Estimates, from a fitted model

RT ML-estimated Debye temperature of CuZrGe: 485 K
RT ML-estimated Debye temperature of RuSe3: 219 K
RT ML-estimated Debye temperature of In0.105Tl0.045Cu0.15Te0.7: 178 K
RT ML-estimated Debye temperature of In4Au: 122 K